These calculated values have been blurred a little, so none is exact

compound  symmetry  system  method  result
SiC  P63mc  vacancy-assisted Sn on Si sites (with V_Si) [0], 4H, unpaired electrons: 2  approximate r2SCAN  diffusion barrier (within the (0 0 1) plane) 5.46 eV
wurtzite ZnO  P63mc  vacancy of O next to interstitial H  approximate HSE06  binding energy (positive if they attract) (Fermi level at the valence band's top) -0.1 eV
α-Al2O3  -  Ga on Al's site next to a vacancy of O  approximate HSE06  fixed-charge binding energy (q = -1) 2.26 eV
bixbyite Sc2O3  -  N_O-Si_Sc pair  approximate HSE06  binding energy for N_O(+3) + Si_Sc(+1) → N_O–Si_Sc(+4) 1.27 eV